ML-r²SCAN+U gives LiO$_{9}$OsSr$_{3}$W [R-3m, #166] (temperature: 300 K) a wavenumber below which vibrational modes carry 50% of the heat current of 63 cm-1.
ML-r²SCAN+rVV10 predicts that Al4Cd3Hg2TeSe10 [Pban] (at 300 K) has a wavenumber below which vibrational modes carry 50% of the heat current of 19 cm-1.
ML-r²SCAN+rVV10 predicts that the erbium silver telluride ErAgTe$_{2}$ [P3m1, #156] (temperature: 300 K) has a wavenumber below which vibrational modes carry 50% of the heat current of 21 cm-1.
ML-DFT-r2SCAN predicts that CuNbO$_{8}$P$_{2}$ [P2$_{1}$/m, #11] (temperature: 300 K) has a wavenumber below which vibrational modes carry 50% of the heat current of 51 cm-1.
ML-DFT-r2SCAN predicts that the calcium aluminum rhodium oxide Ca$_{3}$AlRhO$_{6}$ [P1, #1] (temperature: 300 K) has a wavenumber below which vibrational modes carry 50% of the heat current of 78 cm-1.
ML-r²SCAN+U gives the lutetium thallium vanadium oxide Lu$_{5}$Tl$_{5}$V$_{4}$O$_{24}$ [P-1, #2] (temperature: 300 K) a wavenumber below which vibrational modes carry 50% of the heat current of 36 cm-1.
ML-DFT-r2SCAN gives Ba$_{2}$NaNbO$_{9}$Rb$_{4}$Si [P2$_{1}$/c, #14] (temperature: 300 K) a wavenumber below which vibrational modes carry 50% of the heat current of 36 cm-1.
ML-DFT-r2SCAN gives the copper tantalum niobium selenide Cu$_{6}$TaNbSe$_{8}$ [F-43m, #216] (temperature: 300 K) a wavenumber below which vibrational modes carry 50% of the heat current of 31 cm-1.
ML-r²SCAN+rVV10 gives Ag$_{2}$Br$_{2}$ClN [C2/m, #12] (temperature: 300 K) a wavenumber below which vibrational modes carry 50% of the heat current of 29 cm-1.
ML-DFT-r2SCAN predicts that double perovskite CdO$_{6}$Sr$_{2}$Te (temperature: 300 K) has a wavenumber below which vibrational modes carry 50% of the heat current of 53 cm-1.
ML-r²SCAN+rVV10 gives Sr2SeF2 [I4/mmm] (at 300 K) a wavenumber below which vibrational modes carry 50% of the heat current of 75 cm-1.
ML-DFT-r2SCAN gives Rb2Mg3S4 [C222] (at 300 K) a wavenumber below which vibrational modes carry 50% of the heat current of 56 cm-1.
ML-DFT-r2SCAN predicts that CCaN$_{2}$ [Pnma, #62] (temperature: 300 K) has a wavenumber below which vibrational modes carry 50% of the heat current of 105 cm-1.
ML-r²SCAN+rVV10 gives P$_{3}$S$_{12}$SbZr$_{2}$ [P2$_{1}$/m, #11] (temperature: 300 K) a wavenumber below which vibrational modes carry 50% of the heat current of 29 cm-1.
ML-DFT-r2SCAN predicts that O$_{11}$SrV$_{2}$Zn$_{3}$Zr [P2$_{1}$/c, #14] (temperature: 300 K) has a wavenumber below which vibrational modes carry 50% of the heat current of 46 cm-1.
ML-DFT-r2SCAN gives Mg$_{2}$O$_{7}$S$_{2}$ [P-1, #2] (temperature: 300 K) a wavenumber below which vibrational modes carry 50% of the heat current of 67 cm-1.
ML-r²SCAN+rVV10 predicts that MgOPS$_{2}$ [C2/m, #12] (temperature: 300 K) has a wavenumber below which vibrational modes carry 50% of the heat current of 66 cm-1.
ML-DFT-r2SCAN predicts that BaCaLa$_{4}$O$_{14}$Y$_{4}$ [P-43m, #215] (temperature: 300 K) has a wavenumber below which vibrational modes carry 50% of the heat current of 46 cm-1.
ML-DFT-r2SCAN gives C$_{18}$H$_{15}$N$_{5}$O [P-1, #2] (temperature: 300 K) a wavenumber below which vibrational modes carry 50% of the heat current of 50 cm-1.
ML-DFT-r2SCAN predicts that NaS2 [I-42d] (at 300 K) has a wavenumber below which vibrational modes carry 50% of the heat current of 31 cm-1.
ML-r²SCAN+rVV10 gives the cesium zinc bromide Cs$_{2}$ZnBr$_{4}$ [P-4m2, #115] (temperature: 300 K) a wavenumber below which vibrational modes carry 50% of the heat current of 22 cm-1.
ML-DFT-r2SCAN predicts that GaB12C2 [Cm] (at 300 K) has a wavenumber below which vibrational modes carry 50% of the heat current of 125 cm-1.
ML-DFT-r2SCAN predicts that the titanium tin oxide TiSn$_{3}$O$_{8}$ [Immm, #71] (temperature: 300 K) has a wavenumber below which vibrational modes carry 50% of the heat current of 88 cm-1.
ML-r²SCAN+U gives MnO$_{5}$PSb [P2$_{1}$/c, #14] (temperature: 300 K) a wavenumber below which vibrational modes carry 50% of the heat current of 46 cm-1.
ML-DFT-r2SCAN gives Mn3Ge4PbO16 [P-1] (at 300 K) a wavenumber below which vibrational modes carry 50% of the heat current of 72 cm-1.
ML-DFT-r2SCAN gives the lanthanum neptunium nitride LaNpN$_{3}$ [Pnma, #62] (temperature: 300 K) a wavenumber below which vibrational modes carry 50% of the heat current of 55 cm-1.
ML-DFT-r2SCAN gives NaLa2Sb4As3O15 [P21/c] (at 300 K) a wavenumber below which vibrational modes carry 50% of the heat current of 32 cm-1.
ML-r²SCAN+U predicts that Mn$_{3}$O$_{21}$Pr$_{5}$V$_{2}$Zr$_{3}$ [P6$_{5}$, #170] (temperature: 300 K) has a wavenumber below which vibrational modes carry 50% of the heat current of 47 cm-1.
ML-DFT-r2SCAN gives the barium calcium cobalt nitride BaCa$_{4}$Co$_{2}$N$_{4}$ [P4/ncc, #130] (temperature: 300 K) a wavenumber below which vibrational modes carry 50% of the heat current of 51 cm-1.
ML-DFT-r2SCAN predicts that the barium lanthanum lutetium oxide BaLa$_{2}$Lu$_{2}$O$_{7}$ [P4$_{2}$/mnm, #136] (temperature: 300 K) has a wavenumber below which vibrational modes carry 50% of the heat current of 43 cm-1.
ML-r²SCAN+rVV10 predicts that MnBeS2 [P-4m2] (at 300 K) has a wavenumber below which vibrational modes carry 50% of the heat current of 75 cm-1.
ML-DFT-r2SCAN gives MgSiAs2 [P-42c] (at 300 K) a wavenumber below which vibrational modes carry 50% of the heat current of 54 cm-1.